Rough figures, taken from calculations and perturbed at random.

In approximate DFT-HSE06, the metastable transition level below conduction band (0/-1) associated with a Sc vacancy defect paired with Si on the Sc site (Vac_{Sc}–Si_{Sc}) in bixbyite scandium oxide is 3.54 eV.
Property: hole barrier from the first layer into the second; system: In0.75Ga0.25P/InAs on InP(110); approximate HSE06+SOC value: about -0.75 eV.
Approximate HSE06+SOC | AlSb/In0.3125Al0.6875As0.25Sb0.75 on GaSb(001) | electron barrier from the first layer into the second | -0.12 eV
We report the approximate r2SCAN (Ansatz, relaxing) segregation energy per defect for a Σ5(310) GB in W with interstitial Cl at site 2 as -3.29 eV.
The approximate r2SCAN+rVV10 with HSE06 band edges number for the valence offset (film less substrate) of a zirconium germanate (001)/boron arsenide (100) heterostructure is -4.0 eV.
Approximate r2SCAN+rVV10 with HSE06 band edges | a Sr3Ti2O7(001)/magnesium germanium phosphide (001) heterostructure | conduction offset (film less substrate) | -1.67 eV
The approximate DFT-r2SCAN data give the conduction band offset (Al0.5Ga0.5As less GaAs) for the interface between Al0.5Ga0.5As and the GaAs(001) substrate as about 0.33 eV.
Density functional theory with approximate DFT-r2SCAN puts the segregation energy (from the interior of Si) for lead substituted for germanium or silicon at the interface of Si0.5Ge0.5 grown on Si(111) (1.95×10¹⁴ cm⁻²) (remark: the alloy is an ordered stand-in) at -0.01 eV.
Method: approximate r2SCAN+rVV10 with HSE06 band edges; property: hole barrier; structure: the tantalum diantimonide (20-1)/barium telluride (100) contact (remark: this method failed a lab check: a barrier's change between two metals on one substrate); value: 1.0 eV.
Applied to a H interstitial paired with an In vacancy defect (H_{i}–Vac_{In}) in monoclinic IGZO (#10, ordered alloy phase), approximate DFT-HSE06 gives the binding energy (positive if they attract) (v_In(-2) + H_i(+1) → v_In–H_i(-1)) as 2.43 eV.
